Predictions of a model fitted to DFT for real and hypothetical materials (not first-principles results)

ML-hybrid DFT (HSE06) gives amorphous Y0.59Al0.41O1.036N0.309 (remark: a learned potential made the glass) an estimated electronic band gap taking tail states into account of 3.84 eV.

ML-DFT (r2SCAN) gives amorphous Si43Al42La15 oxide (remark: a learned potential made the glass) an estimated electronic band gap taking tail states into account of 4.29 eV.

ML-hybrid DFT (HSE06) predicts that amorphous Si55Al35Y10 oxide (remark: a learned potential made the glass) has an estimated electronic band gap taking tail states into account of 5.77 eV.

ML-r2SCAN+D3 predicts that amorphous Sb25Ge19Se56 (remark: a learned potential made the glass) has an estimated Eg (without band tails) of 1.48 eV.

ML-hybrid DFT (HSE06) gives amorphous Si0.7Al0.26La0.04O1.536N0.209 (remark: a learned potential made the glass) an estimated electronic band gap taking tail states into account of 4.92 eV.

ML-r2SCAN+D3 predicts that amorphous Ge22Si10As10Te51Se7 (remark: a learned potential made the glass) has an estimated Eg (without band tails) of 1.10 eV.

ML-hybrid DFT (HSE06) predicts that amorphous As40Sb6Te40Se14 (remark: a learned potential made the glass) has an estimated Eg (without band tails) of 1.47 eV.

ML-hybrid DFT (HSE06) gives amorphous Si76Y24 oxynitride with 38% N (remark: a learned potential made the glass) an estimated electronic band gap taking tail states into account of 4.49 eV.